Estimates, from a fitted model

# ML-estimated Debye temperature [K]; ML-estimated volume per atom [Å³ per atom]; ML-estimated incompressibility [GPa]
Mn2ScBiO6: 431 11.61 140
EuZn3AgBi4: 151 26.2 47
NaAu13: 166 17.49 150
hexagonal La(CsO)3 (P63/m): 163 27.1 29
monoclinic Pd7N2 (P21/c): 263 12.76 180
Co3Te2: 238 17.31 62
SrGe2Pt: 255 21.2 90
Mg2Pb0.95Bi0.05: 255 26.7 40